Estimates, from a fitted model

# ML-estimated bulk modulus B [GPa]
ScK₃Cl₆: 17.6
SnP₀.₃₅N₁.₆₅: 120
K₂SeO₃: 24.7
V₂SmLaO₈: 110
AlSe2: 22.5
Cd₀.₁Ba₀.₉O: 77
Sr3As2O8: 82
SiCO4: 26.7